These calculated values have been blurred a little, so none is exact

compound  symmetry  case  theory  transition level above valence band (0/-1) [eV]
wurtzite GaN  P63mc  Be on Ga's site next to Mn on Ga's site  approximate HSE06  1.42
monoclinic HfO₂  -  calcium–tungsten defect pair (Ca_{Hf}–W_{Hf})  approximate HSE06  3.5